# Predictions of a model fitted to DFT for materials that may not exist

| Crystal | Space group | Case | Method | Thermal diffusivity α (lattice only) [mm²/s] |
|---|---|---|---|---|
| CaMg5Sb4 | P-3m1 | at 300 K | ML-r2SCAN+rVV10 | 1.18 |